ML-r²SCAN gives Eu16Mg3Ga3 (P2/m) a spin polarisation P(EF) of 54 %.